Properties predicted by machine learning for known or invented materials (not calculations).

## orthorhombic MnCoAl$_{12}$ (Cmmm, no. 65)
ML-DFT (r2SCAN) results
second-order elastic constant C$_{44}$: 63.8 GPa

## tetragonal CuPtGa$_2$Ta$_4$ (I$\bar{4}$, no. 82)
ML-r2SCAN+rVV10 results
calculated density: 14.2 g/cm³

## La2Ni3InY4 (P-4m2)
ML-DFT (r2SCAN) results
mean sound speed: 1.97 km/s

## triclinic Ra$_2$NiSi$_2$O$_7$ (P$\bar{1}$, no. 2)
ML-r2SCAN+U results
second-order elastic constant C$_{12}$: 49 GPa